Surrogate-model predictions

At the estimated r2SCAN+rVV10 level, Ag (111) [Fm-3m] with a Ti2Se (100) [Pnnm] overlayer shows a work of separation (WoS) of 2.16 J/m^2.

At the estimated r2SCAN+rVV10 level, YB2 (10-11) [P6/mmm] with a Zr5Si3 (10-10) [P63/mcm] overlayer shows a work of separation (WoS) of 2.89 J/m^2.